Neural-network predictions.

When Ge$_3$La$_6$N$_{15}$Ru$_2$Ti$_9$ (space group No. 186) is calculated with ML-r2SCAN meta-GGA, the estimated band-gap energy is 0.0 eV. We ran ML-r²SCAN with HSE06 band edges on GaN(0001) with a VNi$_2$Ga overlayer (remark: this method failed a lab check) and found that its Schottky barrier to the conduction band is 0.8 eV. When the (101) facet of Cu$_3$Ni (space group No. 121) is calculated with ML-r2SCAN meta-GGA, the surface formation energy is 1.9 J/m^2. We ran ML-r2SCAN meta-GGA on ZnS(110) with a Nb$_3$Ga$_2$ overlayer and found that its interfacial energy per unit area (γ$_{int}$) is 0.9 J/m^2.